Predictions of a model fitted to DFT for possibly hypothetical materials

According to ML-r²SCAN+rVV10, AgBSe2 (space group Cc) has an estimated band gap of 1.4 eV.

At the ML-DFT-r2SCAN level, the (001) surface of La3Cr2Ga8NiPd (space group P4/mmm) shows a work function of 3.0 eV.

According to an ML model of the study of a defect (r²SCAN, against HSE06's band edges), an interstitial Pt atom (Pt_{i}) in GaMgON (space group Pca2_1) (remark: further charges may be stable) has a defect's formation energy in mid-gap, under the growth that favours it of 6.6 eV.

According to ML-r²SCAN+rVV10, cubic BaSnO3(100) with a full-Heusler Co2FeSi(110) overlayer (remark: this method failed a lab check) has a work of separation of 1.9 J/m².

At the ML-r²SCAN+rVV10 level, Al3InSb2Te2Se (space group P-1) shows a mean lattice thermal conductivity with one isotope of each element at 300 K by the Boltzmann equation in r2SCAN of 5 W/(m K).

At the ML-RPBE level, the (103) surface of RhMg2In2 (space group I4/mmm) shows an adsorption energy of O by RPBE of -0.7 eV.

According to ML-DFT-r2SCAN, PtPd8IrSc10 (space group Pm) has a formation energy of -1.0 eV per atom.

At the ML-r²SCAN+rVV10 with HSE06 band edges level, hexagonal Zr(0001)/tetragonal MgF2(100) (remark: this method failed a lab check) shows an electron barrier of 2.3 eV.

At the ML-DFT-r2SCAN level, Au2SiSeO2 (space group Imm2) shows a bulk modulus of 32 GPa.

According to ML-DFT-r2SCAN, GaMoP3O12 (space group C2/c) has a shear modulus of 44 GPa.

At the ML-DFT-r2SCAN level, Pt8CuZr2 (space group C2/m) shows a plasma frequency of 3.0 eV.

According to ML-DFT-r2SCAN, Hf-Al-O-N glass (cation ratio Hf:Al = 62:38, N/(N+O) = 0.11) (remark: a learned potential made the glass) has a static dielectric constant of 16.